Rough figures, taken from calculations and perturbed at random

Task: estimate the approximate HSE result for a F–Nb defect pair (FO–NbHf) in m-HfO2.
Answer: (+/0) CTL above the VBM 3.74 eV

Task: estimate the approximate HSE result for an As–C defect pair (As_Si–C_i) in 4H-SiC.
Answer: (3+/2+) CTL above the VBM 0.82 eV

Q: What does approximate HSE give for a N–Si defect pair (NO–SiHf) in hafnon (HfSiO4)?
A: The (2-/3-) CTL above the VBM is 6.41 eV.

Q: What does approximate HSE give for a C–vacancy defect pair (CO–VO) in bixbyite In2O3 in Ia-3 (remark: C_O–v_O(+6) may not be converged; the host may rearrange around C_O–v_O(+4))?
A: The (6+/4+) CTL above the VBM is 1.51 eV.

Task: estimate the approximate HSE result for a La–Si defect pair (LaZr–SiZr) in baddeleyite (ZrO2) (remark: the host may rearrange around La_Zr–Si_Zr(+1); the host may rearrange around La_Zr–Si_Zr(+2)).
Answer: (2+/+) CTL above the VBM 0.25 eV

Q: What does approximate HSE give for a Ga–S defect pair (GaSi–SSi) in diamond cubic Si in Fd-3m?
A: The (+/0) CTL above the VBM is 0.88 eV.

Task: estimate the approximate HSE result for a C–Mn defect pair (CGa–MnGa) in wurtzite GaN.
Answer: (3+/2+) CTL above the VBM -0.26 eV

Task: estimate the approximate HSE result for a Si–vacancy defect pair (SiB–VB) in zinc-blende BAs.
Answer: (+/0) CTL above the VBM 0.38 eV

Task: estimate the approximate HSE result for a C–Zn defect pair (CN–ZnAl) in 2H-AlN.
Answer: (-/2-) CTL above the VBM 3.27 eV

Q: What does approximate HSE give for C on Si's site next to interstitial Li in alpha-quartz SiO2 in P3221 (remark: C_Si–Li_i can rearrange into a lower defect)?
A: The (0/-) CTL above the VBM is 5.76 eV.

Task: estimate the approximate HSE result for a Mg–vacancy defect pair (MgGa–VGa) in zinc-blende GaAs in F-43m (remark: Mg_Ga–v_Ga(0) can rearrange into a lower defect; the host may rearrange around Mg_Ga–v_Ga(0); Mg_Ga–v_Ga can rearrange into a lower defect).
Answer: (0/2-) CTL above the VBM 0.09 eV

Task: estimate the approximate HSE result for a S–S defect pair (SO–SO) in B4 ZnO.
Answer: (2+/0) CTL above the VBM 0.57 eV

Q: What does approximate HSE give for a vacancy–H defect pair (V_Mg–H_i) in magnesium oxide MgO in Fm-3m?
A: The (0/-) CTL above the VBM is 0.48 eV.

Q: What does approximate HSE give for a F–vacancy defect pair (FO–VZr) in ZrSiO4 in I4_1/amd (remark: the host may rearrange around F_O–v_Zr(+2); a lower state of F_O–v_Zr(+2) may be missing; the host may rearrange around F_O–v_Zr(+1))?
A: The (2+/+) CTL above the VBM is 0.42 eV.

Q: What does approximate HSE give for a gallium–phosphorus divacancy (VGa–VP) in zinc-blende GaP?
A: The (2+/+) CTL above the VBM is 0.6 eV.

Q: What does approximate HSE give for a vacancy of Ge next to a vacancy of Si in zinc-blende SiGe in F-43m (an ordered alloy) (remark: v_Ge–v_Si(0) can rearrange into a lower defect; v_Ge–v_Si can rearrange into a lower defect)?
A: The (+/0) CTL above the VBM is 0.05 eV.